{"formula": "Ir₆CuTi₅", "sg": "Immm", "xc": "ML-DFT-r2SCAN", "single-crystal elastic constant C44 [GPa]": 105.2}